Surrogate-model predictions

C [Fd-3m], Nb migration by the interstitial mechanism, diamond-cubic, charge +1
functional: estimated HSE06
migration enthalpy: 2.53 eV

rutile TiO2, Be interstitial beside B at a Ti site
functional: ML-predicted HSE06
remark: shallow levels aren't counted
energy of the +1/0 transition above the valence band top: 3 eV

zinc-blende AlAs, Te occupying one As site in the first coordination shell of a single Sn atom replacing Al
functional: ML-predicted HSE06
binding energy with the Fermi level at the conduction band's bottom: 0.05 eV

cubic GaP, complex of the Ga vacancy and a Ga vacancy
functional: ML-predicted HSE06
remark: shallow levels aren't counted
transition level above valence band (-4/-5): 2.06 eV

Al2O3 [R-3c], vacancy-assisted Nb on Al sites (with V_Al) [-1], corundum
functional: ML-predicted HSE06
energy barrier for diffusion (excluding formation): 2.73 eV

TaN, Ta-site B with an adjacent Ta vacancy, WC-type
functional: ML-estimated r2SCAN
diffusion barrier: 3.36 eV

wurtzite BeO, Zn on Be's site next to interstitial H
functional: ML-estimated HSE06
remark: shallow levels aren't counted
ε(+2/+1) above the valence band maximum: 0.32 eV

ZB InP, Se on P's site next to interstitial Cr
functional: ML-HSE06
binding energy for Se_P(+1) + Cr_i(0) → Se_P–Cr_i(+1): 0.11 eV

monoclinic HfO2, Y substituting for Hf beside a S atom occupying an O site
functional: ML-HSE06
remark: shallow levels aren't counted
transition level above valence band (+1/-1): 2.29 eV

monoclinic ZrO2 [P21/c], nearest-neighbour pair of Li on the Zr sublattice and the Ta_Zr substitutional defect
functional: ML-HSE06
remark: shallow levels aren't counted
transition level above valence band (+1/0): 0.93 eV

ceria (CeO2), nearest-neighbor pair of a Li_i interstitial and W in place of one Ce atom
functional: ML-HSE06
energy released by the reaction W_Ce(-2) + Li_i(+1) → W_Ce–Li_i(-1): 0.72 eV

Si3N4 [P63/m], interstitial Sb diffusion, β-phase, charge +1
functional: ML-predicted HSE06
hopping barrier for long-range diffusion: 0.1 eV

wurtzite AlN, 1NN complex of the Mn-on-Al substitution with a single Sc atom replacing Al
functional: surrogate HSE06
remark: shallow levels aren't counted
transition level above valence band (+2/+1): 0.65 eV

β-Ga2O3 [C2/m], Si on Ga's site next to Si on Ga's site
functional: estimated HSE06
reaction energy gain for Si_Ga(+1) + Si_Ga(+1) → Si_Ga–Si_Ga(+2): -0.3 eV

zircon-type ZrSiO4, single La atom replacing Zr with the Ge_Si substitutional defect as its nearest neighbour
functional: ML-predicted HSE06
remark: shallow levels aren't counted
-1/-2 thermodynamic level (from VBM): 6.26 eV

cubic BN, complex of a B vacancy and vanadium at an interstitial site
functional: surrogate HSE06
pair binding energy (V_B (q = -1) + vanadium_i (q = +2) → (V_B-vanadium_i) (q = +1), positive means attraction): 6.3 eV